ML-HSE06 with spin-orbit coupling where it matters, over all directions gives ZnN$_4$ [#166] a mean electron effective mass of 1.29 m_e. ML-r2SCAN+rVV10 predicts that AgBe2BSe4 [#82] has a mean electron effective mass of 0.43 m_e. ML-DFT (r2SCAN) predicts that Rb2TeClF5 [P21/c] has a mean electron effective mass of 3.0 m_e. ML-DFT (r2SCAN) predicts that barium monoaluminate (BaAl$_2$O$_4$) [#2] has a mean electron effective mass of 0.46 m_e. ML-r2SCAN+rVV10 gives ZnGaCN3 [Cc] a mean electron effective mass of 0.46 m_e. ML-DFT (r2SCAN) gives NCO4 [Cc] a mean electron effective mass of 11.7 m_e. ML-r2SCAN+U gives Cu$_2$Nb$_2$O$_7$ [#15] a mean electron effective mass of 5.9 m_e. ML-r2SCAN+rVV10 predicts that TlSn$_2$Br$_5$ [#33] has a mean electron effective mass of 0.74 m_e.